Learned estimates of DFT results for known or invented materials (not calculations)

When a (100)-oriented surface of Li4(C2)(CN2) in P4/mmm, No. 123 is calculated with ML-r²SCAN, the ionization energy is 4.67 eV. When a (100)-oriented surface of CsAg2VS4 in I-42m, No. 121 is calculated with ML-r²SCAN, the ionization energy is 5.31 eV. We ran ML-r2SCAN+rVV10 on a (011)-oriented surface of C14H9NOS in P2_1, No. 4 and found that its ionization energy is 5.35 eV. We ran ML-r2SCAN+rVV10 on the (0001) surface of InTeI in R-3m and found that its ionization energy is 6.09 eV.